About these data: all values are estimated by a machine-learned model of the named method and are neither calculated nor measured. Some random noise has been added.

Property: binding energy (cost of moving the two defects far apart, all species neutral); system: the 1NN complex of an interstitial vanadium atom with an interstitial O atom in SiGe (F-43m); estimated HSE06 value: 0.6 eV.
Evaluating the sequential binding energy (energy with which the preformed neutral cluster holds one further neutral interstitial) for a single Al3V defect in silicon with interstitial Li attached with estimated HSE06 gives about 1.1 eV.
Note that the estimated HSE06 defect-pair binding energy for SiGe, ordered as zinc blende (the real alloy is random) with a single Au interstitial sitting right next to the N-on-Si substitution (remark: all defects neutral) is about 2.0 eV.
For reference, the estimated HSE06 neutral-pair binding energy for SiGe, ordered as zinc blende (the real alloy is random) with H at an interstitial site sitting right next to the Re_Si substitutional defect is 2.10 eV.
As for Hf occupying one Si site in the first coordination shell of the Fe interstitial in SiGe, ordered as zinc blende (the real alloy is random), the binding energy (energy released when two neutral defects form a neutral pair) with estimated HSE06 comes out at about 1.0 eV.
We report the estimated HSE06 binding energy (cost of moving the two defects far apart, all species neutral) for one Pd atom in an interstitial position as a nearest neighbour of Se occupying one Si site in SiGe, ordered as zinc blende (the real alloy is random) as about 1.02 eV.
For one Au atom in an interstitial position as a nearest neighbour of the F interstitial in Ge, the estimated HSE06 binding energy (drop in energy from two distant neutral defects to one neutral pair) is about 1.36 eV.
For the defect-pair binding energy (all species neutral, positive for attraction) for a complex of Pd occupying one Si site and one S atom in an interstitial position at nearest-neighbour separation in silicon, the estimated HSE06 value is about 1.6 eV.
The estimated HSE06 data give the neutral complex binding energy for a defect pair in Ge with an extra Ti atom between lattice sites next to one Sr atom in place of a host Ge atom as about 2.31 eV.
This section concerns the 1NN complex of a monovacancy with an extra Na atom between lattice sites in Ge (Fd-3m) (remark: all defects neutral), whose pairwise binding energy in estimated HSE06 is 1.4 eV.
Note that the estimated HSE06 pair dissociation energy (energy needed to split the neutral pair into isolated neutral defects) for the nearest-neighbour configuration of a single C interstitial and substitutional Re on the Ge site in germanium is 2.3 eV.
Method: estimated HSE06; property: total binding energy (energy released on assembling the neutral cluster from isolated neutral defects); structure: the NAs3V cluster in silicon; value: about 7.8 eV.
